Machine-learning estimates for known or invented materials (not calculations).

crystal & symmetry & method & ρλ along the worst axis [×10⁻¹⁶ Ω m²] \\
\hline
SnAl$_2$Zr$_6$ & Immm, no. 71 & ML-r²SCAN & 36.3 \\